Machine-learning estimates, not calculations

At the ML-r2SCAN+rVV10 level, ZrRu(100) [Pm-3m] with a Cu15Si4(100) [I-43d] overlayer shows a work per unit area to separate the interface into two free surfaces of 3.98 J/m^2. At the ML-r2SCAN+rVV10 level, Te2O5(001) [P21] with a Mo2C(101) [Pbcn] overlayer (remark: this method failed a lab check: work of separation) shows a work per unit area to separate the interface into two free surfaces of 2.25 J/m^2. According to ML-r2SCAN+rVV10, BeSe(111)A [F-43m] with a Cu(110) [Fm-3m] overlayer (remark: this method failed a lab check: work of separation) has a work per unit area to separate the interface into two free surfaces of 1.36 J/m^2. At the ML-r2SCAN+rVV10 level, YZn(110) [Pm-3m] with a Pd3Te2(021) [Cmcm] overlayer shows a work per unit area to separate the interface into two free surfaces of 2.82 J/m^2. According to ML-r2SCAN+rVV10, Pm-3m HoMg(110) on Pnma MoO3(100) (remark: this method failed a lab check: work of separation) has a work per unit area to separate the interface into two free surfaces of 4.75 J/m^2. According to ML-r2SCAN+rVV10, GdAlO3(110) [Pnma] with an AlN(0001)A [P63mc] overlayer has a work per unit area to separate the interface into two free surfaces of 2.6 J/m^2. At the ML-r2SCAN+rVV10 level, AuSn4(001) [Ccce] with a Pa(110) [I4/mmm] overlayer shows a work per unit area to separate the interface into two free surfaces of 2.39 J/m^2. At the ML-r2SCAN+rVV10 level, LiPd(10-11) [P-6m2] with a Pt3Si(110) [C2/m] overlayer shows a work per unit area to separate the interface into two free surfaces of 3.02 J/m^2.